# Learned estimates of DFT results (not first-principles results)

With ML-DFT-r2SCAN, we obtain for ordered Hg₀.₅Zn₀.₅O (#72) a predicted band gap of 1.17 eV. Calculations on melt-quenched amorphous SnO₂-In₂O₃-WO₃-ZrO₂ (22.4 mol% WO₃, 17.6 mol% In₂O₃ and 12.9 mol% ZrO₂, balance SnO₂) with ML-r2SCAN with HSE06's shift (remark: a learned potential made the glass; this method failed a lab check) yield a predicted Tauc bandgap Eg of 3.51 eV. Calculations on Ni(111) on Li2O(111) (antifluorite structure) with ML-r2SCAN+rVV10 with HSE06 band edges yield an electron injection barrier of 5.03 eV. With ML-DFT-r2SCAN, we obtain for CuGaIn (#216) a bulk modulus K of 80 GPa. Calculations on the (001) surface of MgRh2P (Pnma) with ML-DFT-r2SCAN yield a work function Φ of 4.11 eV. Calculations on Ca₃BN₃(110) [P4/mmm] with a Ti₃Se₄(101̄0) [P6₃/m] overlayer with ML-r2SCAN+rVV10 with HSE06 band edges (remark: this method failed a lab check) yield an electron injection barrier of 0.17 eV. Calculations on a (001)-oriented surface of Lu₃NS₃ (#62) with ML-DFT-r2SCAN yield an E_surf of 0.61 J m⁻². With ML-DFT-r2SCAN, we obtain for Fe₂O₈RaV₂ (#148) (at 300 kelvin) an isotopically pure lattice thermal conductivity of 3.05 W m⁻¹ K⁻¹. With ML-DFT-r2SCAN, we obtain for MnV2FeSiGe (P-1) a bulk modulus K of 133 GPa. With ML-DFT-r2SCAN, we obtain for a (101̄1)-oriented surface of InLaO₆Sr₃ (#167) an E_surf of 1.08 J m⁻². Calculations on Ca₆Co₂Ga₆GeSn₃ (#5) with ML-DFT-r2SCAN yield a predicted band gap of 0.00 eV. With ML-r2SCAN+rVV10, we obtain for GaMgP (#194) a predicted band gap of 0.00 eV. Calculations on a (010)-oriented surface of P₂STe₂ (#62) (from the bulk band edges) with ML-DFT-HSE06 yield an ionization potential of 5.05 eV. With ML-HSE06 + spin-orbit coupling, we obtain for the interface of SiSn (9.375% Sn) with SiGe (75% Ge), pseudomorphic on Si(001) (remark: this method failed a lab check) a valence band discontinuity ΔEv (positive if higher in Si₀.₉₀₆₂₅Sn₀.₀₉₃₇₅) of -0.40 eV. With ML-r2SCAN+U, we obtain for Ba₂LaMoO₆ (#12) (remark: without LO-TO splitting) a highest-frequency Γ mode without LO–TO splitting of 764 cm^-1. With ML-r2SCAN+rVV10, we obtain for AlAsIn₃ (#11) a plasma frequency of 4.47 eV. Calculations on a film of lutetium pyrosilicate (110) [C2/m] on zinc tin phosphide (110) [I4̄2d] with ML-r2SCAN+rVV10 (remark: this method failed a lab check) yield a separation work of 0.72 J m⁻². Calculations on Am₂CeLa₂O₁₂Y₄ (#123) with ML-DFT-HSE06 yield a predicted band gap of 0.16 eV. Calculations on a neutral missing Nb atom (V_Nb) in Cl₉Nb₃Tl (#186) (Nb-rich growth conditions) with ML-r2SCAN+rVV10 yield a formation energy E_f of 3.23 eV. Calculations on a (001)-oriented surface of Ca₁₄Co₁₃Mn₁₃V₂₁ (#8) with ML-DFT-r2SCAN yield a work function Φ of 2.68 eV. With ML-RPBE, we obtain for a (101)-oriented surface of CoInIr (#62) an energy of adsorption of OH (GGA-RPBE) of 0.05 eV. With ML-r2SCAN+rVV10, we obtain for a (010)-oriented surface of AlBrSe (#61) an ionization potential of 7.08 eV. With ML-DFT-r2SCAN, we obtain for Ba₃Ca₂CrO₉V (#5) an ε∞ of 4.72. Calculations on Ca vacancy (V_Ca) diffusion in AsCa₃S₄ (#121) (path: the easiest) with ML-r2SCAN on a learned potential's paths yield an Em of 0.81 eV.